Machine-learning estimates, not calculations

the TiSb2(101)/CdTe(110) interface was studied in ML-predicted r2SCAN+rVV10 (remark: this method failed a lab check: work of separation), where its work of separation equals 0.7 J/m².

Within ML-predicted r2SCAN+rVV10, the Ru2B3(10-10)/β-Co(111) interface is found to have a work of separation of 4.6 J/m².

Within ML-predicted r2SCAN+rVV10, the BiI3(01-12)/KNdS2(0001) interface is found to have a work of separation of 0.3 J/m².

the TiH2(101)/YbIn(111) interface was studied in ML-predicted r2SCAN+rVV10, where its work of separation equals 1.7 J/m².

Within ML-predicted r2SCAN+rVV10, the NaInS2(10-11)/YOF(01-12) interface is found to have a work of separation of 0.6 J/m².

Within ML-predicted r2SCAN+rVV10, Fm-3m Ir(111) on Pm-3m LaPd3(100) is found to have a work of separation of 3.6 J/m².

Within ML-predicted r2SCAN+rVV10, the AlP(100)/Ca3WO6(010) interface is found to have a work of separation of 1.7 J/m².

the IrO2(110)/CaTi2O4(001) interface was studied in ML-predicted r2SCAN+rVV10, where its work of separation equals 2.7 J/m².

Within ML-predicted r2SCAN+rVV10, the YB4(110)/Ni3N(11-21) interface is found to have a work of separation of 3.8 J/m².

the FeAl3Si2(001)/Ni3Se2(01-12) interface was studied in ML-predicted r2SCAN+rVV10, where its work of separation equals 2.2 J/m².

Fm-3m TiC(100) on Fd-3m LuIr2(110) was studied in ML-predicted r2SCAN+rVV10, where its work of separation equals 3.1 J/m².

Within ML-predicted r2SCAN+rVV10, the MnIr(110)/Fe3O4(100) interface is found to have a work of separation of 2.8 J/m².

Within ML-predicted r2SCAN+rVV10, the Zn(0001)/IrGe(011) interface is found to have a work of separation of 1.9 J/m².

Within ML-predicted r2SCAN+rVV10, the Nb5B6(010)/KAuO2(011) interface (remark: this method failed a lab check: work of separation) is found to have a work of separation of 4.5 J/m².

Within ML-predicted r2SCAN+rVV10, F-43m GaSb(110) on Pmn21 Cu2ZnSiS4(010) is found to have a work of separation of 0.6 J/m².

Within ML-predicted r2SCAN+rVV10, the ZrW2(111)/CoSn(20-21) interface is found to have a work of separation of 4.2 J/m².